Estimates, from a fitted model

# ML-estimated mean atomic volume [Å³]; ML-estimated highest phonon frequency [cm⁻¹]
CsBaCO3F is 18.8, 1500
NaDyMn2H2CO7 is 11.2, 2100
Ba2Ca2VF12 is 14.4, 610
hexagonal Y2In0.8Si0.2 (P6_3/mmc, #194) is 28, 230
ZrAg2O3 is 14.1, 660
Na2MnPO4F is 12.0, 1200
K4Br2Se is 37, 160
CsRbC4Se4F2 is 24, 1400
Cu2CoSe2O14H12 is 9.5, 3000
Nb3Se12Br is 26, 330
Pr3Ge2Cl3O7 is 16.4, 770
Al5Pt is 16.5, 400
NdGe2Au2 is 19.8, 230
(NH4)2BiBr6 is 18.0, 2400
HfIn2Ag2O6 is 13.5, 680
Zn2B8H22C6N4S15 (P21/c) is 13.9, 3300
RbNiI3 is 35, 210
Ba2Mn3VGe6O20 is 13.7, 950
LaGa2ClO4 is 14.8, 760
Cd2Ga4In2S11 is 23, 390
BaMnSb2O5 is 17.0, 710
Cd5W3 (I4/mcm) is 18.7, 230
InCa3O is 23, 270
Si5H8Se4 is 18.4, 2200
monoclinic NaLa5N2Br10 (P2_1/c, #14) is 29, 420
NaCa4Nd3O9 is 14.7, 600
NiGeF6 is 11.8, 650
Lu2Co8O15 is 9.5, 710
Ge5CrF13 is 15.2, 620
CaMg2Al2N4 is 11.8, 800
Al2CoBr2 is 21, 430
TlBaHC2F3 is 15.7, 2000